Surrogate-model predictions

Q: What does ML-HSE06 give for the Ge_{Zr}-Cd_{Zr} associate in baddeleyite (ZrO2)?
A: The binding energy (energy released on pairing) for Cd_{Zr}[2−] + Ge_{Zr}[2−] -> (Cd_{Zr}-Ge_{Zr})[4−] is -0.38 eV.

Q: What does ML-HSE06 give for Fe on Ga's site next to Sn on In's site in InGaZnO4 (space group P2/m) (an ordered alloy) (remark: shallow levels aren't counted)?
A: The (1+/0) CTL above the VBM is 2.4 eV.

Task: estimate the estimated HSE06 result for the Va_{C}-Sb_{Si} associate in 4H-SiC (space group P63mc).
Answer: binding energy (energy released on pairing) for Sb_{Si}[1+] + Va_{C}[2+] -> (Sb_{Si}-Va_{C})[3+] 0.04 eV

Q: What does ML-estimated HSE06 give for the P_{Hf}-Mg_{Hf} associate in monoclinic HfO2 (remark: shallow levels aren't counted)?
A: The (3−/5−) CTL above the VBM is 5.51 eV.

Q: What does surrogate HSE06 give for interstitial O next to interstitial vanadium (V, which isn't a vacancy) in C (space group Fd-3m) (remark: shallow levels aren't counted)?
A: The (2+/1+) CTL above the VBM is 1.47 eV.

Q: What does ML-estimated HSE06 give for diffusion of interstitial S in wurtzite BeO (q=0)?
A: The migration barrier is 1.57 eV.

Q: What does ML-HSE06 give for Ti on Ge's site next to interstitial H in diamond-cubic Ge (space group Fd-3m)?
A: The binding energy (energy released on pairing) for neutral pair from neutral constituents is 0.29 eV.

Q: What does ML-HSE06 give for the F_{i}-S_{N} associate in gallium nitride GaN (remark: shallow levels aren't counted)?
A: The (2+/0) CTL above the VBM is 0.26 eV.

Q: What does ML-HSE06 give for the Zn_{Si}-Ga_{Si} associate in zinc-blende Si0.5Ge0.5 (an ordered alloy)?
A: The binding energy (energy released on pairing) for neutral pair from neutral constituents is 0.14 eV.

Task: estimate the estimated HSE06 result for the Si_{i}-Li_{i} associate in Si.
Answer: binding energy (energy released on pairing) for Li_{i}[1+] + Si_{i}[1−] + e⁻ -> (Li_{i}-Si_{i})[1−] 1.42 eV

Task: estimate the estimated r²SCAN result for In migration by the vacancy mechanism in TiN (space group Fm-3m) (rock-salt, on N's site, paired with a vacancy of N).
Answer: migration barrier 4.61 eV

Task: estimate the surrogate HSE06 result for the Li_{i}-Va_{B} associate in zinc-blende BN (remark: shallow levels aren't counted).
Answer: (0/1−) CTL above the VBM 1.87 eV

Q: What does ML-HSE06 give for the Mn_{i}-Zn_{Ti} associate in rutile TiO2?
A: The binding energy (energy released on pairing) for neutral pair from neutral constituents is 4.63 eV.

Q: What does ML-HSE06 give for the Fe_{i}-Sn_{Si} associate in low quartz (SiO2)?
A: The binding energy (energy released on pairing) for neutral pair from neutral constituents is 0.99 eV.

Q: What does estimated HSE06 give for the Ta_{Ga}-Mg_{Ga} associate in gallium arsenide GaAs?
A: The binding energy (energy released on pairing) for neutral pair from neutral constituents is 1.29 eV.

Task: estimate the surrogate HSE06 result for the Ga_{Sr}-Al_{Ti} associate in antiferrodistortive SrTiO3.
Answer: binding energy (energy released on pairing) for Al_{Ti}[1−] + Ga_{Sr}[1+] -> (Al_{Ti}-Ga_{Sr})[0] 0.08 eV

Task: estimate the ML-estimated HSE06 result for Ge on Sn's site next to interstitial Na in rutile SnO2 (space group P42/mnm) (remark: shallow levels aren't counted).
Answer: (2+/1+) CTL above the VBM 0 eV

Q: What does surrogate r²SCAN give for P migration by the vacancy mechanism in In2O3 (space group Ia-3) (bixbyite, on O's site, paired with a vacancy of O, charge -1)?
A: The migration barrier is 2.79 eV.

Q: What does estimated HSE06 give for the Ti_{Hf}-Mg_{Zr} associate in ordered Hf0.5Zr0.5O2 (space group Pc) (an ordered alloy)?
A: The binding energy (energy released on pairing) for Mg_{Zr}[2−] + Ti_{Hf}[1−] -> (Mg_{Zr}-Ti_{Hf})[3−] is -0.21 eV.

Task: estimate the ML-predicted r²SCAN result for vacancy-mediated La diffusion on the Cd sublattice in cadmium telluride CdTe (q=-1).
Answer: migration barrier 1.45 eV

Q: What does ML-predicted HSE06 give for the Sr_{Al}-Ga_{O} associate in θ-Al2O3?
A: The binding energy (energy released on pairing) for Ga_{O}[0] + Sr_{Al}[1−] -> (Ga_{O}-Sr_{Al})[1−] is 0.75 eV.

Q: What does estimated HSE06 give for the Zn_{i}-Co_{i} associate in zinc oxide ZnO?
A: The binding energy (energy released on pairing) for EF at the VBM is -1.7 eV.

Q: What does ML-HSE06 give for the vanadium interstitial complexed with a native Ca interstitial in cubic CaF2?
A: The binding energy (energy released on pairing) for Ca_{i}[1+] + vanadium_{i}[0] -> (Ca_{i}-vanadium_{i})[1+] is 1.41 eV.

Q: What does estimated r²SCAN give for diffusion of interstitial Ag in α-quartz GeO2 (q=0)?
A: The migration barrier is 0.2 eV.